Estimated by a model fitted to DFT

Q: What does ML-estimated r2SCAN+rVV10 give for Sn(100)/ReO₃(110) (remark: this method has passed no lab check, and failed one on pairs that react)?
A: The work of separation is 0.58 J/m².

Task: estimate the ML-estimated r2SCAN+rVV10 result for the AlB2-type YSi₂(10-10)/BaSnO₃(110) interface (remark: this method failed a lab check: work of separation).
Answer: work of separation 1.87 J/m²